crystal	symmetry	method	average electron effective mass [m_e]
Zn6Hg2Pb2BrClO9	P-1, #2	ML-r2SCAN+rVV10	0.75